Surrogate-model predictions

film of cubic TaIr3(100) on tetragonal BiOI(001) by surrogate r²SCAN+rVV10 (remark: this method failed a lab check: work of separation) → work of separation 1.09 J/m²
P4/nmm Ta2Se(001) on P21/m Ta2Se3(10-1) by surrogate r²SCAN+rVV10 → work of separation 0.48 J/m²